Machine-learning estimates, not calculations

ML-estimated r2SCAN+rVV10 gives the PdTe$_2$ (0001)/VN (100) interface an ideal work of separation of 0.95 J m⁻².